compound; functional; remark; result
amorphous Si12Se88; ML-r2SCAN+D3; a learned potential made the glass; estimated band gap (tail states excluded) 1.77 eV
(Al₂O₃)₀.₅₃₈(SrO)₀.₃₅₄(SiO₂)₀.₁₀₈ glass; ML-DFT (r2SCAN); a learned potential made the glass; estimated Eg including tail states 4.04 eV
Si₂₃As₂₇Se₆S₄₄ glass; ML-hybrid DFT (HSE06); a learned potential made the glass; estimated band gap (tail states excluded) 2.82 eV
Ga₀.₅₄Al₀.₃₁Y₀.₁₅O₀.₈₁₄N₀.₄₅₈ glass; ML-DFT (r2SCAN); a learned potential made the glass; estimated Eg including tail states 2.68 eV
(Al₂O₃)₀.₅₀₄(MgO)₀.₃₁₆(SiO₂)₀.₁₈ glass; ML-DFT (r2SCAN); a learned potential made the glass; estimated Eg including tail states 4.02 eV
Y₀.₅₃Si₀.₃₅Al₀.₁₂O₁.₀₅₈N₀.₄₁₁ glass; ML-hybrid DFT (HSE06); a learned potential made the glass; estimated Eg including tail states 4.25 eV
Ge₂₂Si₂Se₇₆ glass; ML-hybrid DFT (HSE06); a learned potential made the glass; estimated band gap (tail states excluded) 2.41 eV
As₂₉Sb₃₄Se₃₇ glass; ML-r2SCAN+D3; a learned potential made the glass; estimated band gap (tail states excluded) 1.25 eV
amorphous Si82La18 oxynitride with 21% N; ML-hybrid DFT (HSE06); a learned potential made the glass; estimated Eg including tail states 4.67 eV
(SiO₂)₀.₆₃(Al₂O₃)₀.₃₀₈(Sc₂O₃)₀.₀₆₂ glass; ML-DFT (r2SCAN); a learned potential made the glass; estimated Eg including tail states 4.34 eV
(MgO)₀.₄₀₅(SiO₂)₀.₄₀₅(Ta₂O₅)₀.₁₉ glass; ML-DFT (r2SCAN); a learned potential made the glass; estimated Eg including tail states 3.95 eV
Ge₄₁Sb₁₅Te₄₄ glass; ML-r2SCAN+D3; a learned potential made the glass; estimated band gap (tail states excluded) 0.95 eV